Crystal  Method  Remark  Ideal work of separation [J/m2]
Ruddlesden-Popper Ca$_{3}$Ti$_{2}$O$_{7}$(100) with a rock-salt KH(110) overlayer, coincidence cell 2  ML-r2SCAN+rVV10  this method failed a lab check  0.8
Fm-3m KCl(110) on P42/mnm TiO2(101), fit 2  ML-r2SCAN+rVV10  this method failed a lab check  0.5
I41md TaP(001) on Fm-3m RbI(100)  ML-r2SCAN+rVV10  this method failed a lab check  0.7
I41/amd Sn(100) on P63/mmc Ru(0001)  ML-r2SCAN+rVV10  this method failed a lab check  3.1